According to ML-r²SCAN and HSE06, HgMnCr$_{4}$Se$_{8}$ (F$\bar{4}$3m, no. 216) has a highest electromechanical coupling constant K² (thickness mode) of 0.10 %.

At the ML-r²SCAN level, Na$_{2}$CdSn$_{2}$S$_{6}$ (Cc, no. 9) shows a highest electromechanical coupling constant K² (thickness mode) of 6.05 %.

At the ML-r²SCAN level, BaZn$_{2}$In$_{2}$N$_{4}$ (Cm, no. 8) shows a highest electromechanical coupling constant K² (thickness mode) of 1.04 %.

At the ML-r²SCAN+rVV10 and r²SCAN level, ordered Tl$_{2}$Te$_{1.5}$Se$_{1.5}$ (Cm, no. 8) shows a highest electromechanical coupling constant K² (thickness mode) of 8.05 %.

According to ML-r²SCAN, CaP10 (Cmc21) has a highest electromechanical coupling constant K² (thickness mode) of 3.68 %.

At the ML-r²SCAN+rVV10 and r²SCAN level, Zr$_{3}$Bi$_{2}$Se$_{8}$O (P1, no. 1) shows a highest electromechanical coupling constant K² (thickness mode) of 4.51 %.

At the ML-r²SCAN+rVV10 and r²SCAN level, Ga$_{3}$AsSSe$_{2}$ (Cm, no. 8) shows a highest electromechanical coupling constant K² (thickness mode) of 0.96 %.

At the ML-r²SCAN level, Sr2In2O5 (Ima2) shows a highest electromechanical coupling constant K² (thickness mode) of 2.03 %.

At the ML-r²SCAN+rVV10 and r²SCAN level, arsenic trifluoride (AsF$_{3}$) (P2$_{1}$3, no. 198) shows a highest electromechanical coupling constant K² (thickness mode) of 8.57 %.

At the ML-r²SCAN level, CaMgSiCN$_{4}$ (P1, no. 1) shows a highest electromechanical coupling constant K² (thickness mode) of 5.04 %.

According to ML-r²SCAN+U and HSE06, Cr$_{4}$HO$_{6}$ (R3, no. 146) has a highest electromechanical coupling constant K² (thickness mode) of 0.68 %.

At the ML-r²SCAN level, ordered AgGaSe$_{0.5}$S$_{1.5}$ (C2, no. 5) shows a highest electromechanical coupling constant K² (thickness mode) of 1.07 %.